Values estimated by a neural network for real and hypothetical materials:

When PbCuScTe3 (P21/m, monoclinic) is calculated with ML-r2SCAN meta-GGA, the valence-band hole effective mass is 0.50 m₀. When the PbGe0.75Zr0.25O3–PbSnO3 heterointerface (substrate: KTaO3(001)) is calculated with an ML model of a dielectric-dependent hybrid+SOC (remark: this method failed a lab check), the valence band step from PbSnO3 to PbZr0.25Ge0.75O3 is 0.24 eV. When Sn2Ta3HCl6 (P63/mcm, hexagonal) is calculated with ML-r2SCAN meta-GGA, the estimated E_g is 0.03 eV. We ran ML-r2SCAN+rVV10 on monolayer SnS in contact with V (110) and found that its work of adhesion W_adh for rigid separation is 4.72 J m⁻². We ran ML-r2SCAN with HSE06 band edges on the point defect V_Co in CoWN3 (C2/c, monoclinic) (in the growth that favours it most) (remark: further charges may be stable) and found that its formation energy ΔE_f with the Fermi level at the center of the bandgap is 3.85 eV. We ran an ML model of a learned potential on non-crystalline Se-As-Si (44 at.% As and 8 at.% Si, balance Se) and found that its density is 3.99 g/cm³. When I41/amd CaCrO4(100) on Pm-3m SrTiO3(100) is calculated with ML-r2SCAN+rVV10 (remark: this method failed a lab check), the W_sep is 0.86 J m⁻². We ran ML-r2SCAN+rVV10 on Ca2ZnSn4HgTe8 (Pmc21, orthorhombic) and found that its valence-band hole effective mass is 0.40 m₀.